Predictions of a model fitted to DFT for known or invented materials (not calculations):

ML-r2SCAN+rVV10 run on Li7Re4AgCl24 (space group R-3, no. 148) finished: minimum lattice thermal conductivity = 0.455 W/(m K)
ML-r2SCAN run on Cu2CaSiSe2S2 (space group Fmm2, no. 42), at a temperature of 300 K finished: median mean free path of heat carriers = 20.2 nm